Surrogate-model predictions

Q: What does ML-predicted r2SCAN give for vacancy-mediated Re_C (V_C partner) in TaC in Fm-3m (rock-salt)?
A: The migration barrier is 4.19 eV.

Q: What does ML-estimated r2SCAN give for the N_O–V_O complex in the +1 charge state in monoclinic HfO2?
A: The long-range migration barrier is 2.3 eV.

Task: estimate the estimated HSE06 result for the Ni_In-Zn_In complex in bixbyite In2O3.
Answer: binding energy at E_F = the conduction band's bottom -0.28 eV

Q: What does estimated HSE06 give for a complex of a lutetium atom occupying a zinc site and molybdenum replacing a zinc atom in wurtzite ZnO?
A: The binding energy (positive if they attract) (Lu_Zn(+1) + Mo_Zn(+1) → Lu_Zn–Mo_Zn(+2)) is -0.34 eV.

Task: estimate the ML-predicted HSE06 result for Si on interstitial sites [+2] in La2O3 (hexagonal).
Answer: rate-limiting migration barrier 1.56 eV

Q: What does surrogate HSE06 give for the first-neighbour pair formed by an extra K atom between lattice sites and interstitial Fe in rutile SnO2 in P42/mnm (remark: shallow levels aren't counted)?
A: The +3/+2 level, VBM-referenced is 1.57 eV.

Q: What does surrogate r²SCAN give for interstitial vanadium diffusion in 3C-silicon carbide in F-43m (4+ charge state)?
A: The migration barrier is 2.85 eV.

Q: What does estimated HSE06 give for one N atom in place of a host S atom in the first coordination shell of Be substituting for Mo in 2H-MoS2 in P63/mmc?
A: The binding energy of the complex formed via Be_Mo(0) + N_S(0) → Be_Mo–N_S(0) is 0.38 eV.